Values estimated by a neural network for materials that may not exist

With ML-DFT-r2SCAN, we obtain for Cl₂F₄PdRb₂ (R3̄m) a valence-band hole effective mass within the ab plane of 5.0 m₀.